Learned estimates of DFT results for real and hypothetical materials

ML-r2SCAN+rVV10 run on PtSi(101) [Pnma]/Pt(111) [Fm-3m] stack finished: shortest film–substrate distance = 2.31 Å
ML-r²SCAN run on Sc2V2SnGe in I4mm, tetragonal finished: transverse sound velocity = 3.04 km s⁻¹
ML-r2SCAN and HSE06 run on SrLaAlTaO5N in Imm2, orthorhombic finished: absolute infrared intensity of the most intense band = 1802 km/mol
ML-r²SCAN run on Y5Mg4In in P4/mmm, tetragonal finished: imaginary part of the interband dielectric function at 1.25 eV = 23.8
ML-r2SCAN+U run on FeP3Se11 in C2/c, (10-1) surface finished: occupied surface-state energy relative to the VBM = 0.177 eV
ML-r2SCAN+rVV10 run on Rb5AgO2Se in P4/mmm, tetragonal finished: electron mass m* in the basal (ab) plane = 1.08 mₑ
ML-r²SCAN run on CrMgRh2 in Amm2 finished: largest spin magnetic moment in an atom-centered sphere = 2.90 μB
ML-r2SCAN+rVV10 and r2SCAN run on Ag6TaNbO8 in P-4m2, tetragonal finished: largest squared electromechanical coupling factor for thickness-shear vibration = 1.3 %